Values estimated by a neural network for materials that may not exist (not calculations):

Within ML-r²SCAN, Mo2W5Pt5 (C2/m, no. 12) is found to have a highest plasma frequency of 4.1 eV.